Machine-learning estimates, not calculations

[ML-estimated r²SCAN+rVV10] C2/c Ta2O5(110) with a Cmc2_1 Si2N2O(110) overlayer: ideal work of separation = 1.68 J m-2
[ML-estimated r²SCAN+rVV10] Pnma MoO3(100) with a Pnnm Bi2O2S(021) overlayer: ideal work of separation = 0.28 J m-2